Estimates, from a fitted model

In contrast, Ba$_3$Ga$_2$Ge$_3$O$_{12}$ has an ML-estimated smallest direct gap of 5.47 electronvolts.